Learned estimates of DFT results for possibly hypothetical materials

[ML-hybrid DFT (HSE06)] trigonal Li₁₄H₄C₁₉ (P3₂21, #154): high-frequency dielectric constant ε∞ = 4.41
[ML-hybrid DFT (HSE06)] monoclinic Zn₅In₂S₈ (P2₁/c, #14): high-frequency dielectric constant ε∞ = 5.18
[ML-r²SCAN and r²SCAN+rVV10] orthorhombic BaLi₂Te₂ (Pnma, #62): high-frequency dielectric constant ε∞ = 5.59
[ML-DFT (r2SCAN)] orthorhombic AgAlTeO (I2₁2₁2₁, #24): electronic dielectric permittivity εel (r2SCAN meta-GGA) = 6.68
[ML-DFT (r2SCAN)] monoclinic ordered Ba₁.₅Ca₁.₅CuSb₂O₉ (Cc, #9): electronic dielectric permittivity εel (r2SCAN meta-GGA) = 4.21
[ML-DFT (r2SCAN)] Ti3O3N2 (Cmcm): electronic dielectric permittivity εel (r2SCAN meta-GGA) = 7.75
[ML-HSE06, on the structure from r²SCAN] monoclinic Li₂MnHfO₄ (Pc, #7): high-frequency dielectric constant ε∞ = 3.38
[ML-HSE06, on the structure from r²SCAN] orthorhombic YBO₂Se (Cmc2₁, #36): high-frequency dielectric constant ε∞ = 3.80
[ML-PBEsol+U, on the structure from r²SCAN+U] monoclinic Ba₃Mn₂Mo₂Pb₃O₁₄ (P2₁/c, #14): high-frequency dielectric constant ε∞ = 6.39
[ML-r²SCAN+U and HSE06] monoclinic Ca₂Al₈Si₁₅O₄₄ (C2, #5): high-frequency dielectric constant ε∞ = 2.52
[ML-DFT (r2SCAN)] monoclinic Na₂LiPt₃Rh₃O₁₂ (C2/c, #15): high-frequency dielectric constant ε∞ = 6.35
[ML-DFT (r2SCAN)] triclinic Rb₁₀MoAs₁₄O₂S₂Br₂ (P1, #1): electronic dielectric permittivity εel (r2SCAN meta-GGA) = 4.16
[ML-HSE06, on the structure from r²SCAN+U] Li2VO(SO4)2 (I4cm): electronic contribution to the relative permittivity at the HSE06 level = 2.49
[ML-DFT (r2SCAN)] hexagonal Ba₇H₁₂Br₂ (P-6, #174): high-frequency dielectric constant ε∞ = 3.79
[ML-DFT (r2SCAN)] triclinic TmMoO₄Cl (P-1, #2): high-frequency dielectric constant ε∞ = 3.53
[ML-DFT (r2SCAN)] Sc3Cr3In2B8O24 (R32): high-frequency dielectric constant ε∞ = 3.80
[ML-hybrid DFT (HSE06)] PdAs2 (C2/c): high-frequency dielectric constant ε∞ = 19.6
[ML-hybrid DFT (HSE06)] TmB3O6 (C2/c): high-frequency dielectric constant ε∞ = 2.98
[ML-hybrid DFT (HSE06)] tetragonal PdTaBO₆ (P4₂/m, #84): high-frequency dielectric constant ε∞ = 6.06
[ML-DFT (r2SCAN)] orthorhombic Y₃O₄Cl (Cmcm, #63): high-frequency dielectric constant ε∞ = 3.53
[ML-DFT (r2SCAN)] triclinic Bi₂Mg(H₂P₂O₇)₂·2H₂O (P-1, #2): high-frequency dielectric constant ε∞ = 2.98
[ML-DFT (r2SCAN)] cubic ZnAl₄Sb₄S (P2₁3, #198): electronic dielectric permittivity εel (r2SCAN meta-GGA) = 9.9
[ML-DFT (r2SCAN)] orthorhombic Na₃InO₃ (Pnma, #62): electronic dielectric permittivity εel (r2SCAN meta-GGA) = 3.11
[ML-DFT (r2SCAN)] Rb6Cd6Bi2Te3F20 (P-1): high-frequency dielectric constant ε∞ = 3.26
[ML-hybrid DFT (HSE06)] tetragonal LuNbO₄ (lutetium niobate) (I4₁/a, #88): high-frequency dielectric constant ε∞ = 4.31
[ML-DFT (r2SCAN)] ZnBeTe2 (I-42d): electronic dielectric permittivity εel (r2SCAN meta-GGA) = 7.34
[ML-hybrid DFT (HSE06)] Cs2Sn(ClO3)6 (R-3): high-frequency dielectric constant ε∞ = 2.48
[ML-r²SCAN+U and HSE06] triclinic Ca₆VZn₃Bi₂O₁₈ (P-1, #2): high-frequency dielectric constant ε∞ = 5.03
[ML-hybrid DFT (HSE06)] rhombohedral Al₂(SeO₄)₃ (aluminum selenate) (R-3, #148): high-frequency dielectric constant ε∞ = 2.64
[ML-DFT (r2SCAN)] tetragonal ordered Mg₀.₅Zn₀.₅Te₀.₁₂₅Se₀.₆₂₅S₀.₂₅ (I-42m, #121): electronic dielectric permittivity εel (r2SCAN meta-GGA) = 5.15
[ML-DFT (r2SCAN)] Ca4Ta2O9 (P21/c): electronic dielectric permittivity εel (r2SCAN meta-GGA) = 4.00
[ML-DFT (r2SCAN)] Gd6Hf3Ti3Si2O25 (C2/m): high-frequency dielectric constant ε∞ = 4.44